Estimates only: a machine-learned model predicted what each named method would give, and no value below is a calculation or measurement. Some random noise has been added.

For the work of separation after relaxation of the Al3Sc(111)/WSi2(001) junction incorporating an amount of C equivalent to 1/4 ML (remark: not checked against measurements), ML-r2SCAN meta-GGA yields 2.0 J m⁻².
In the ML-r2SCAN meta-GGA description of a layer of In(101) on a substrate of Ti5Si3(10-10) with B at 9.7 atoms per nm² sandwiched between them (remark: not checked against measurements), the work of separation is 1.2 J m⁻².
This section concerns the Au(111)/OsO2(110) interface with 1.3e15 S atoms per square centimetre (remark: this method has passed no lab check, and failed one on pairs that react), whose relaxed interfacial work of separation in ML-r2SCAN+rVV10 is 1.12 J m⁻².
With exchange and correlation described by ML-r2SCAN+rVV10, the work of separation (relaxed, with the impurity staying on whichever surface gives the lower energy) for a film of Sn(100) on MoB2(10-14) with 8.6e14 H atoms per square centimetre at the interface (remark: this method has passed no lab check, and failed one on pairs that react) is 0.6 J m⁻².
The predicted relaxed film-substrate work of separation for Nb(110) on GaN(10-10) with 3.8 atoms/nm² of S trapped beneath the film (remark: this method failed its lab check), using ML-r2SCAN+rVV10, is 1.3 J m⁻².
The ML-r2SCAN+rVV10 functional places the film-substrate work of separation (including relaxation, with the impurity remaining on the surface where it is more stable) for the Al(111)/C49-type TiSi2(010) interface with F impurities at 1.3e15 cm⁻² (remark: this method has passed no lab check, and failed one on pairs that react) at 0.6 J m⁻².
With ML-r2SCAN+rVV10, the relaxed separation energy per unit area for the Cu(111)/Ti-terminated TiB2(0001) junction incorporating N impurities at 1.1e15 cm⁻² (remark: this method has passed no lab check, and failed one on pairs that react) is 2.60 J m⁻².
For the interface between Cd(0001) and YTaO4(-111) containing 1/2 ML of P (remark: not checked against measurements), the work of adhesion (energy per area to part the interface into relaxed surfaces, leaving the impurity where the energy is lower) at the ML-r2SCAN meta-GGA level of theory is 0.4 J m⁻².
When NiAl(110)/rock salt-type TaN(110) with O at a coverage of 0.43 ML between film and substrate (remark: this method has passed no lab check, and failed one on pairs that react) is treated with ML-r2SCAN+rVV10, the interfacial work of separation (both surfaces relaxed, impurity retained by the one that binds it more strongly) is 0.6 J m⁻².
Checked the ML-r2SCAN+rVV10 relaxed separation work (lower of the values for leaving the impurity on the film or on the substrate) for the Ba(110)/N-terminated Ti3AlN(001) boundary decorated with Mn at a dose of 1.3e15 cm^-2 (remark: this method has passed no lab check, and failed one on pairs that react) and got 2.3 J m⁻².
We report the ML-r2SCAN+rVV10 relaxed work of adhesion for the interface between CuPd(110) and PdCoO2(01-12) containing a sheet density of 5.8e14 P atoms per cm² (remark: this method has passed no lab check, and failed one on pairs that react) as 1.51 J m⁻².
The ML-r2SCAN+rVV10 number for the relaxed film-substrate work of separation of the Ag(111)-on-W2C(111) interface carrying an amount of O equivalent to 1/2 ML (remark: this method has passed no lab check, and failed one on pairs that react) is 1.0 J m⁻².
Based on ML-r2SCAN+rVV10, the relaxed interfacial work of separation for a layer of Ni(111) on a substrate of WO3(010) with an amount of B equivalent to 0.10 ML sandwiched between them (remark: this method failed a lab check: a work of adhesion's change between two substrates) is estimated at 1.18 J m⁻².
[ML-r2SCAN meta-GGA] The relaxed film-substrate work of separation for the interface between Pt(111) and PdCoO2(01-12) containing 6.8e14 S atoms per square centimetre (remark: not checked against measurements) is 0.3 J m⁻².
ML-r2SCAN meta-GGA relaxed adhesion energy (work per area to split the interface, minimized over which surface keeps the impurity) for YF3(111) covered first with B impurities at 5.0e14 cm⁻² and then with Ir(111) (remark: not checked against measurements): 0.5 J m⁻².
The ML-r2SCAN meta-GGA functional places the relaxed work of separation (cost per unit area of detaching the film, with the impurity on the more favourable face) for an overlayer of Bi(0001) on Ti2N(111) with 1.2e15 Cr atoms per square centimetre at the buried interface (remark: not checked against measurements) at 2.3 J m⁻².
In this work, the impurity-modified work of separation for Au(001) on IrO2(100) with an amount of S equivalent to 0.40 ML between them (remark: this method has passed no lab check, and failed one on pairs that react) at the ML-r2SCAN+rVV10 level is 1.3 J m⁻².
For a system consisting of the Na(110)/TiO2-terminated SrTiO3(001) interface after the addition of 10.7 H atoms per square nanometre (remark: this method failed a lab check: a work of adhesion's change between two substrates), the ML-r2SCAN+rVV10 film-substrate work of separation (including relaxation, with the impurity remaining on the surface where it is more stable) is 1.1 J m⁻².
